Machine-learning estimates, not calculations

| formula | functional | work of separation [J/m²] |
|---|---|---|
| monoclinic barium bismuthate (10-1) covered by rhombohedral rubidium iodate (11-20) | ML-estimated r²SCAN+rVV10 | 0.8 |
| orthorhombic nickel germanide (001) covered by FeB-type zirconium monogermanide (010) | ML-estimated r²SCAN+rVV10 | 2.7 |